CaCoFe2Ga4 in R-3m by ML-r²SCAN => Poisson ratio 0.246
TlBi2(PO4)3 in R-3c by ML-r²SCAN => Poisson ratio 0.365
BaAgScTe3 in P2_1/m by ML-r²SCAN => Poisson ratio 0.278
HfTiNbPd in P4mm by ML-r²SCAN => Poisson ratio 0.359
C8H8Cu2N4O5Se in P-1 by ML-r²SCAN+rVV10 => Poisson ratio 0.305
La2GaPO7 in Imma by ML-r²SCAN => Poisson ratio 0.301
Ni2Ti3V(AsS4)6 in P1 by ML-r²SCAN+U => Poisson ratio 0.252
Zr3PdAu2In3 in P-62m by ML-r²SCAN => Poisson ratio 0.315
Mg2ZnCoMoRu2 in P-3m1 by ML-r²SCAN => Poisson ratio 0.301
YPt2MnAl3Si2 in Pmm2 by ML-r²SCAN => Poisson ratio 0.277
TaNi2 in C2/m by ML-r²SCAN => Poisson ratio 0.345
CaLa3Pd4 in Im-3m by ML-r²SCAN => Poisson ratio 0.368
Ba2Ag3Ge in Pmm2 by ML-r²SCAN => Poisson ratio 0.317
La5Ga4Sb5Te2 in I4/mcm by ML-r²SCAN => Poisson ratio 0.247
ordered Ba0.4Sr0.6FeF5 in Cm by ML-r²SCAN+U => Poisson ratio 0.302
Ti5Sn3Si in P6_3/mcm by ML-r²SCAN => Poisson ratio 0.221
V5Mn2 in R-3m by ML-r²SCAN => Poisson ratio 0.231
LuMg4Zn5 in P4/mmm by ML-r²SCAN => Poisson ratio 0.284
Ta6ThN2S2 in Pmma by ML-r²SCAN => Poisson ratio 0.289
TiMn3In8Si3Ge in P1 by ML-r²SCAN => Poisson ratio 0.259
Ca3MnV4O12 in Pm by ML-r²SCAN+U => Poisson ratio 0.272
Li7La7Mg14SbPd8 in P4mm by ML-r²SCAN => Poisson ratio 0.319
ZrAsTe in C2/m by ML-r²SCAN => Poisson ratio 0.222
AlVMo2O8 in P2/c by ML-r²SCAN+U => Poisson ratio 0.295